Surrogate-model predictions

Within surrogate HSE06, Ca on Hf's site next to interstitial vanadium (V, which isn't a vacancy) in monoclinic HfO2 (space group P21/c) (remark: shallow levels aren't counted) is found to have a (+3/+1) transition level above the valence band of 0.42 eV.
Within ML-HSE06, Hf on Ga's site next to Zn on Ga's site in wurtzite GaN (space group P63mc) is found to have a binding energy (> 0 is attractive) for (Hf_{Ga}–Zn_{Ga})[0] from Hf_{Ga}[+1] + Zn_{Ga}[-1] of 0.57 eV.
Co_{i} migration in AlN (aluminum nitride) (space group P6_3mc) (wurtzite, 2+ charge state) was studied in ML-predicted HSE06, where its migration barrier equals 1.64 eV.
Within ML-predicted HSE06, P on O's site next to interstitial O in α-quartz SiO2 (space group P3221) (remark: shallow levels aren't counted) is found to have a (-1/-3) transition level above the valence band of 6.51 eV.
The tellurium-iron pair (Te_{O}–Fe_{i}) in monoclinic zirconia (space group P2_1/c) was studied in estimated HSE06, where its binding energy (> 0 is attractive) for (Te_{O}–Fe_{i})[+2] from Te_{O}[0] + Fe_{i}[+2] equals 0.71 eV.
Zn migration by the vacancy mechanism in TiO2 (space group P42/mnm) (rutile, on Ti's site, paired with a vacancy of Ti, charge -6) was studied in surrogate r²SCAN, where its migration barrier equals 1.58 eV.
Within ML-predicted HSE06, F on As's site next to Mg on Ga's site in zinc-blende GaAs (space group F-43m) (remark: shallow levels aren't counted) is found to have a (+1/0) donor level above the valence band of 0.95 eV.
The aluminum-vacancy pair (Al_{In}–V_{Ga}) in InGaZnO4 (IGZO) (space group P2/m) (ordered alloy phase) was studied in estimated HSE06 (remark: shallow levels aren't counted), where its (+1/0) donor level above the valence band equals 0.5 eV.